Values estimated by a neural network for possibly hypothetical materials (not simulated directly):

Crystal & Space group & System & Method & Result \\
\hline
CaCr$_{3}$C & Pm-3m & neutral v$_{C}$ defect, under carbon-rich conditions & ML-r²SCAN & Δμ$_{tot}$ 0.85 μ_B \\
MgZrO$_{3}$ & P2$_{1}$/c & - & ML-r2SCAN shifted to the HSE06 gap & optical anisotropy Δn in the long-wavelength limit 0.056 \\
Ti$_{5}$Si$_{2}$As$_{2}$ & Cmce & - & ML-r²SCAN & Poisson's ratio ν 0.285 \\
monoclinic Ga$_{2}$O$_{3}$(100) grown on tetragonal BaTiO$_{3}$(100) & - & - & ML-r2SCAN+rVV10 with HSE06 band edges & ΔE$_{c}$ (Ga$_{2}$O$_{3}$ relative to BaTiO$_{3}$) 0.45 eV \\